# Machine-learning estimates for materials that may not exist (not first-principles results)

amorphous Ta70Mg30 oxide by ML-r2SCAN+rVV10 (remark: a learned potential made the glass) → elastic modulus (E) 101 GPa
Y₃ScS₆ (Pnnm), absolute temperature 300 K by ML-r2SCAN → lattice contribution to thermal conductivity in the isotopically pure limit 2.27 W/mK
Pd4PtGa4 (P42/nmc) by ML-r2SCAN → formation enthalpy -0.61 eV atom⁻¹
Sc₂PtSn(20-1) surface (P2₁/m) by ML-PBEsol → electron work function 3.94 eV
Li₂(NH₃)Te (C2/m), Hᵢ defect, at the defect's most favorable μ limit by ML-r2SCAN with HSE06 band edges (remark: further charges may be stable) → E_form (E_F at midgap) 1.45 eV
La₂CdO₄ (Fd-3m), La vacancy (Va_La) diffusion, ion charge: 2, path: the easiest by ML-r2SCAN on a learned potential's paths → migration energy 1.66 eV
MgPt₅Si(100) surface (P4/mmm) by ML-RPBE → RPBE-calculated adsorption energy E_ads for OH -0.10 eV
CaZrCuIrAu₂ (P-3m1) by ML-r2SCAN → bulk modulus B_0 111 GPa
V₂Au₂C(0001) surface (P-3m1) by ML-r2SCAN → electron work function 4.52 eV
gallium nitride (10-10) contacted by NbIr₃ by ML-r2SCAN → interfacial energy 2.28 J/m2
ScMgAu6 (C2/m), (110) surface by ML-r2SCAN → electron work function 4.64 eV
Ni2PtO4 (Pbam), (110) surface, from the bulk band edges by ML-r2SCAN → ionization potential (IP) 5.51 eV
C7H9N3O4 (P-1), Ca on H's site by ML-r2SCAN with HSE06 band edges (remark: further charges may be stable) → (0/+1) defect level above the top of the valence band 2.42 eV
H-terminated diamond (111) contacted by Hf₅Si₃ by ML-r2SCAN → interfacial energy 0.94 J/m2
Si₁₉Sn₂₉Te₅₂ glass by ML-r2SCAN with HSE06's shift (remark: a learned potential made the glass; this method failed a lab check) → estimated E_Tauc 0.72 eV
thallium (0001) bonded to WSi-terminated pentatungsten trisilicide (110) (W5Si3 structure) by ML-r2SCAN+rVV10 (remark: this method failed a lab check) → interfacial work of separation 1.87 J/m2
P₀.₆Mg₀.₃₂Al₀.₀₈O₁.₉₄ glass by ML-r2SCAN+rVV10 (remark: a learned potential made the glass) → elastic modulus (E) 64 GPa
PbHfI6 (C2221) by ML-r2SCAN+rVV10 → conduction-band effective mass 1.66 mₑ
film of HfSb on hafnium silicate by ML-r2SCAN (remark: a learned potential made the glass) → W_sep (unrelaxed) 0.74 J/m2
CrTa₁₆Mo₇O₄₈ (Cm) by ML-r2SCAN+U (remark: without LO-TO splitting) → ω_max(Γ) 855 cm-1
TlCu₂S₃(010) surface (Cc) by ML-r2SCAN+rVV10 → surface energy γ 0.58 J/m2
Cu₄AlSi (P3m1) by ML-r2SCAN → ħω_p 6.64 eV
β-Ga₁.₅Al₀.₅O₃–β-In₀.₂₅Al₀.₇₅GaO₃ heterointerface (substrate: β-Lu₂O₃(−201)) by an ML model of a dielectric-dependent hybrid+SOC (remark: this method failed a lab check) → E_v(first layer) - E_v(second layer) 0.03 eV
silicon (111) contacted by HfGa₃, with segregated Te by ML-r2SCAN → interfacial energy 1.10 J/m2
Na₃Sc₂NpS₆ (C2/m), absolute temperature 300 K by ML-r2SCAN+rVV10 → lattice contribution to thermal conductivity in the isotopically pure limit 3.6 W/mK
Cs₂CaZrSe₄ (P2/m) by ML-HSE06 → estimated electronic band gap 1.47 eV
HoWO₄Cl (P-1) by ML-r2SCAN → conduction-band effective mass 1.70 mₑ
K₆O (P6₃/m) by ML-r2SCAN → estimated electronic band gap 0.00 eV
AgI (Pnma), Hᵢ defect by an ML model of the study of a defect (r2SCAN, against HSE06's band edges) (remark: further charges may be stable) → defect formation energy for a midgap Fermi level, minimized over the allowed atomic chemical potentials 2.04 eV
Ti₀.₆₁Si₀.₃₉OxNy glass (N/(N+O) = 0.27) by ML-r2SCAN (remark: a learned potential made the glass) → energy of formation -2.37 eV atom⁻¹
Ti₀.₆₄Nb₀.₃₆O₂.₁₈ glass by ML-r2SCAN+rVV10 (remark: a learned potential made the glass) → mass density (ρ) 4.18 g/cm³
La₃ZrS₅Br₅ (R3) by ML-HSE06 → estimated electronic band gap 3.06 eV